Estimated by a model fitted to DFT

| Formula | Symmetry | System | Functional | Remark | Result |
|---|---|---|---|---|---|
| HfO2 | Pca21 | La on Hf's site next to Na on Hf's site | surrogate HSE06 hybrid DFT | - | binding energy E<sub>b</sub> for (La<sub>Hf</sub>–Na<sub>Hf</sub>)<sup>4-</sup> formed from La<sub>Hf</sub><sup>-</sup> + Na<sub>Hf</sub><sup>3-</sup> (> 0 is attractive) -0.3 eV |
| monoclinic ZrO2 | P21/c | Be on Zr's site next to Hf on Zr's site | surrogate HSE06 hybrid DFT | - | binding energy E<sub>b</sub> for Fermi level at the host's own trapped hole's level (> 0 is attractive) 0.03 eV |
| 3C-SiC | - | Re<sub>Si</sub>-C<sub>Si</sub> complex | estimated HSE06 hybrid DFT | shallow levels aren't counted | (3+/2+) level relative to the valence band maximum 0.26 eV |
| AlN | - | N<sub>i</sub>-Nb<sub>Al</sub> complex | ML-predicted HSE06 hybrid DFT | - | binding energy E<sub>b</sub> for (Nb<sub>Al</sub>–N<sub>i</sub>)<sup>+</sup> formed from Nb<sub>Al</sub><sup>2+</sup> + N<sub>i</sub><sup>-</sup> (> 0 is attractive) 2.61 eV |
| α-Al2O3 | R-3c | Sn on Al's site next to a vacancy of Al | ML-HSE06 hybrid DFT | - | binding energy E<sub>b</sub> for (Sn<sub>Al</sub>–V<sub>Al</sub>)<sup>+</sup> formed from Sn<sub>Al</sub><sup>+</sup> + V<sub>Al</sub><sup>0</sup> (> 0 is attractive) 0.79 eV |
| α-quartz SiO<sub>2</sub> | No. 154 | O<sub>i</sub>-K<sub>i</sub> complex | surrogate HSE06 hybrid DFT | - | binding energy E<sub>b</sub> for (K<sub>i</sub>–O<sub>i</sub>)<sup>-</sup> formed from K<sub>i</sub><sup>+</sup> + O<sub>i</sub><sup>2-</sup> (> 0 is attractive) 3.01 eV |
| monoclinic ordered Hf<sub>0.5</sub>Zr<sub>0.5</sub>O<sub>2</sub> | No. 7 | Ca<sub>Hf</sub>-Al<sub>Hf</sub> complex, ordered arrangement of the alloy atoms | estimated HSE06 hybrid DFT | shallow levels aren't counted | (+/0) level relative to the valence band maximum 0.71 eV |